Estimates for ideal, clean interfaces

Calculations on LiO(0001) on top of MgGeAs₂(100) with surrogate r2SCAN+rVV10 yield a work of separation of 1.1 J/m². Calculations on RuB₂(001) on top of TaNi₃(010) with surrogate r2SCAN+rVV10 yield a work of separation of 5.6 J/m². Calculations on YP(100) on top of LaRu₂(111) with surrogate r2SCAN+rVV10 yield a work of separation of 1.6 J/m². With surrogate r2SCAN+rVV10, we obtain for K₃AuO(100) on top of YNbO₄(010) a work of separation of 0.5 J/m². With surrogate r2SCAN+rVV10, we obtain for RuAl(111) on top of Ca₂SnO₄(010) (remark: this method failed a lab check: work of separation) a work of separation of 2.6 J/m². With surrogate r2SCAN+rVV10, we obtain for P63/mmc Ru(0001) on Pm-3m Ti3AlC(111) a work of separation of 5.3 J/m². With surrogate r2SCAN+rVV10, we obtain for Pm-3m TbMg(110) on Fm-3m Ag(100) a work of separation of 2.2 J/m². Calculations on Pm-3n Nb3Sn(110) on Ia-3 Dy2O3(110) with surrogate r2SCAN+rVV10 (remark: this method failed a lab check: work of separation) yield a work of separation of 2.3 J/m². With surrogate r2SCAN+rVV10, we obtain for NiGe(001) on top of Ca(111) a work of separation of 2.4 J/m². Calculations on Cu₆Sn₅(001) on top of cubic ZnS(110) with surrogate r2SCAN+rVV10 (remark: this method failed a lab check: work of separation) yield a work of separation of 0.8 J/m². With surrogate r2SCAN+rVV10, we obtain for TiAl(101) on top of Bi₃Se₄(0001) a work of separation of 2.1 J/m². Calculations on hexagonal NbN(10-10) on top of YbSi₂(11-21) with surrogate r2SCAN+rVV10 yield a work of separation of 1.7 J/m². With surrogate r2SCAN+rVV10, we obtain for TmOI(001) on top of cubic ZnS(100) a work of separation of 0.3 J/m². With surrogate r2SCAN+rVV10, we obtain for Cs₂GeF₆(110) on top of AgGaSe₂(101) a work of separation of 0.2 J/m². With surrogate r2SCAN+rVV10, we obtain for ThIr₅(0001) on top of PtCoO₂(01-12) a work of separation of 3.2 J/m². With surrogate r2SCAN+rVV10, we obtain for TiN(100) on top of PdAs₂(100) a work of separation of 1.6 J/m². With surrogate r2SCAN+rVV10, we obtain for Sn(100) in contact with SiO₂(001) (α-cristobalite structure) (remark: this method failed a lab check: a work of adhesion's change between two substrates) a work of separation of 1.2 J/m². With surrogate r2SCAN+rVV10, we obtain for Zr₃Al₃C₅(0001) on top of Pt₂Si(101) a work of separation of 3.1 J/m². Calculations on TaB₂(0001) on top of TaB(010) with surrogate r2SCAN+rVV10 yield a work of separation of 6.3 J/m². Calculations on WN(10-10) on top of tetragonal BaTiO₃(100) with surrogate r2SCAN+rVV10 (remark: this method failed a lab check: work of separation) yield a work of separation of 1.5 J/m². With surrogate r2SCAN+rVV10, we obtain for Zr₃Si(100) on top of Ir(100) a work of separation of 5.7 J/m². With surrogate r2SCAN+rVV10, we obtain for I-42d CuInS2(110) on Pnma SrTa2O6(100) a work of separation of 1 J/m². With surrogate r2SCAN+rVV10, we obtain for Fm-3m TaN(100) on Fm-3m HgPo(100) a work of separation of 2 J/m². Calculations on ZrW₂(110) on top of V₂AlC(0001) with surrogate r2SCAN+rVV10 yield a work of separation of 4.8 J/m².